crystal; space group; method; remark; result
amorphous Fe–Co–Nb (52 at.% Fe, 37 at.% Co and 11 at.% Nb); -; ML-DFT (r2SCAN); a learned potential made the glass; mass density ρm 8.3 g/cc
In2Ir3V (110); P4/mmm; ML-DFT (PBEsol); -; work function Φ 4.7 eV
SnSc6S4 (130); Cmcm; ML-r2SCAN+rVV10; -; work function Φ 3.3 eV
LaCa2SbO6; P2_1/c; ML-DFT (r2SCAN); -; static dielectric constant κ 21